Machine-learning estimates, not calculations

## 4H-SiC, B_C-Hf_C complex
estimated HSE06 results
binding energy (positive if they attract) (between neutral defects): 1.65 eV

## bulk 2H-MoS2, C substituting for Mo paired with As on the S sublattice at nearest-neighbour distance
ML-HSE06 results
remark: shallow levels aren't counted
ε(-1/-2) above the valence band maximum: 1.15 eV